Surrogate-model predictions

compound; method; remark; interfacial work of separation [J/m2]
P3121 Se(10-10) on P-3m1 SrMg2Bi2(0001); surrogate r2SCAN+rVV10; -; 0.62
P42/mnm Ti2N(111) on Pnma PbCl2(100); surrogate r2SCAN+rVV10; this method failed a lab check: work of separation; 1.85